Gd$_3$Si$_5$ contact to β-Ga$_2$O$_3$(001) | ML-r²SCAN with HSE06 band edges (remark: this method failed a lab check; 4f levels left out) | electron barrier -0.1 eV